Surrogate-model predictions

- hexagonal Zn(0001)/rhombohedral PtCoO₂(0001) interface: surrogate r²SCAN+rVV10 work of separation 4.63 J/m²
- P41212 Ti5Si4(001) on R-3m Pt3Te4(0001): surrogate r²SCAN+rVV10 work of separation 1.8 J/m²
- cubic Ag(100)/cubic CuAu₃(110) interface: surrogate r²SCAN+rVV10 work of separation 2.43 J/m²
- cubic Nb(110)/cubic Na₃OCl(100) interface: surrogate r²SCAN+rVV10 (remark: this method failed a lab check: work of separation) work of separation 1.57 J/m²
- hexagonal Tm(0001)/tetragonal V₈N(100) interface: surrogate r²SCAN+rVV10 work of separation 3.76 J/m²
- P63/mmc K3P(0001) on C2/m Ca3V2O8(201): surrogate r²SCAN+rVV10 work of separation 0.51 J/m²
- orthorhombic LaYO₃(110)/cubic Mg₂GeO₄(111) interface: surrogate r²SCAN+rVV10 work of separation 2.58 J/m²
- tungsten carbide-structured TaN(101̄0)/Sb(0001) interface: surrogate r²SCAN+rVV10 (remark: this method has passed no lab check, and failed one on pairs that react) work of separation 0.51 J/m²
- cubic Ni(111)/tetragonal Ta₂Si(211) interface: surrogate r²SCAN+rVV10 work of separation 4.64 J/m²
- orthorhombic BaPdS₂(110)/tetragonal CuAlSe₂(101) interface: surrogate r²SCAN+rVV10 work of separation 0.59 J/m²
- Im-3m Li(110) on P63/mmc Ru(10-11): surrogate r²SCAN+rVV10 work of separation 2.72 J/m²
- cubic Mo₃Ga(111)/TiSi₂(010) (Cmcm) interface: surrogate r²SCAN+rVV10 work of separation 4.42 J/m²